compound	space group	functional	longitudinal sound velocity [km s⁻¹]
C4H10Fe2I2N2	C2/c, No. 15	ML-r2SCAN+rVV10	2.65